compound & space group & case & functional & work function [eV] \\
\hline
MnAsSe & P2$_1$/c, no. 14 & (11-1) slab & ML-r2SCAN+D4 & 5.0 \\
CaMg$_2$Rh & Cmcm, no. 63 & (010) slab & ML-r2SCAN & 2.7 \\